Rough figures, taken from calculations and perturbed at random

| Crystal | Space group | Case | Theory | Remark | Result |
|---|---|---|---|---|---|
| ordered Hf0.5Zr0.5O2 | Pc | Al(Zr)-Ga(Hf) pair, alloy in an ordered configuration | approximate HSE | the host may rearrange around Al_Zr–Ga_Hf(0) | association energy (Al(Zr)^{0} + Ga(Hf)^{0} -> (Al(Zr)–Ga(Hf))^{0}, energy cost of separating the pair) 1.35 eV |
| beta-gallium(III) oxide | - | In(Ga)-N(O) pair | approximate HSE | - | association energy (In(Ga)^{0} + N(O)^{-1} -> (In(Ga)–N(O))^{-1}, energy cost of separating the pair) -0.53 eV |
| carbon | Fd-3m | As(C)-B(C) pair | approximate HSE | - | association energy (E_F = E_v + E_g/2, energy cost of separating the pair) 1.06 eV |
| HfSiO4 | I41/amd | F on O's site next to Si on Hf's site | approximate HSE | - | association energy (neutral defects, energy cost of separating the pair) 3.08 eV |
| InGaZnO4 | P2/m | Sn on Ga's site next to a vacancy of Zn, an ordered alloy | approximate HSE | the host may rearrange around Sn_Ga–v_Zn(+2); a lower state of Sn_Ga–v_Zn(+2) may be missing; the host may rearrange around v_Zn(+1); a lower state of v_Zn(+1) may be missing | association energy (Sn(Ga)^{+1} + V(Zn)^{+1} -> (Sn(Ga)–V(Zn))^{+2}, energy cost of separating the pair) 0.26 eV |
| monoclinic zirconium dioxide | - | Cl(O)-La(Zr) pair | approximate HSE | the host may rearrange around Cl_O(+3); the host may rearrange around La_Zr(+1) | association energy (Cl(O)^{+3} + La(Zr)^{+1} -> (Cl(O)–La(Zr))^{+4}, energy cost of separating the pair) 0.52 eV |
| rhombohedral LAO | - | Ca(La)-V(Al) pair | approximate HSE | - | association energy (E_F = E_v + E_g/2, energy cost of separating the pair) -0.29 eV |
| zincite (zinc oxide) | - | Cl(O)-S(O) pair | approximate HSE | - | association energy (neutral defects, energy cost of separating the pair) 0.1 eV |
| cubic calcium fluoride | - | O(F)-V(Ca) pair | approximate HSE | O_F–v_Ca can rearrange into a lower defect | association energy (O(F)^{0} + V(Ca)^{-2} -> (O(F)–V(Ca))^{-2}, energy cost of separating the pair) 0.08 eV |
| c-silicon | - | B(Si)-Mn(i) pair | approximate HSE | - | association energy (neutral defects, energy cost of separating the pair) 1.29 eV |
| monoclinic HfO2 | P21/c | C on O's site next to Lu on Hf's site | approximate HSE | - | association energy (neutral defects, energy cost of separating the pair) 2.67 eV |
| ZB gallium arsenide | - | H(i)-H(i) pair | approximate HSE | - | association energy (H(i)^{-1} + H(i)^{+1} -> (H(i)–H(i))^{0}, energy cost of separating the pair) 2.66 eV |
| bixbyite In2O3 | Ia-3 | Zr on In's site next to a vacancy of In | approximate HSE | - | association energy (Zr(In)^{+1} + V(In)^{-3} -> (Zr(In)–V(In))^{-2}, energy cost of separating the pair) 1.72 eV |
| zinc-blende ZnSe | - | V(Zn)-H(i) pair | approximate HSE | the host may rearrange around v_Zn–H_i(+1) | association energy (V(Zn)^{0} + H(i)^{+1} -> (V(Zn)–H(i))^{+1}, energy cost of separating the pair) 1.31 eV |
| B1 magnesium oxide | - | B(Mg)-F(O) pair | approximate HSE | B_Mg–F_O can rearrange into a lower defect | association energy (B(Mg)^{+1} + F(O)^{+1} -> (B(Mg)–F(O))^{+2}, energy cost of separating the pair) 0.06 eV |
| α-Al2O3 | R-3c | Ga on Al's site next to interstitial O | approximate HSE | the host may rearrange around Ga_Al–O_i(+2) | association energy (Ga(Al)^{+1} + O(i)^{+1} -> (Ga(Al)–O(i))^{+2}, energy cost of separating the pair) 0.15 eV |